A fitted model's guesses (not first-principles results):

At the ML-r²SCAN level, the CaAu5/Ga2AsSb (001) metal-semiconductor junction shows an interfacial energy of 0.12 J m⁻².

According to ML-r²SCAN, Ta2C on c-BN(001) has an interfacial energy of 3.90 J m⁻².

According to ML-r²SCAN, the Zr5Pb3/Si (110) metal-semiconductor junction has an interfacial energy of -0.18 J m⁻².

According to ML-r²SCAN, the TaV2/ZnO (0001) metal-semiconductor junction has an interfacial energy of -2.15 J m⁻².

At the ML-r²SCAN level, the ZrSi2/GaN (10-10) metal-semiconductor junction shows an interfacial energy of 0.76 J m⁻².

At the ML-r²SCAN level, the NbPtSi/AlGaN2 (000-1) metal-semiconductor junction shows an interfacial energy of 2.11 J m⁻².

According to ML-r²SCAN, the ZrZn/SiGe (110) metal-semiconductor junction has an interfacial energy of -0.06 J m⁻².

At the ML-r²SCAN level, the Er/ZnO (0001) metal-semiconductor junction shows an interfacial energy of -7.10 J m⁻².

At the ML-r²SCAN level, the PdAs2/SiGe (110) metal-semiconductor junction shows an interfacial energy of 0.79 J m⁻².

According to ML-r²SCAN, the Mg2Er/Cd2SeTe (001) metal-semiconductor junction has an interfacial energy of -1.32 J m⁻².

At the ML-r²SCAN level, the Mg/GaAs (001) metal-semiconductor junction shows an interfacial energy of -0.18 J m⁻².

At the ML-r²SCAN level, the ZrNi2Si2/Si (001) metal-semiconductor junction, with interfacial Ba shows an interfacial energy of 1.10 J m⁻².

According to ML-r²SCAN, Pd3B on GaN(10-10) has an interfacial energy of 1.35 J m⁻².

At the ML-r²SCAN level, the TaB/β-Ga2O3 (-201) metal-semiconductor junction shows an interfacial energy of 0.48 J m⁻².

According to ML-r²SCAN, the CoAl/Ge (001) metal-semiconductor junction has an interfacial energy of 1.36 J m⁻².

According to ML-r²SCAN, the TiRh3/AlP (001) metal-semiconductor junction has an interfacial energy of 0.19 J m⁻².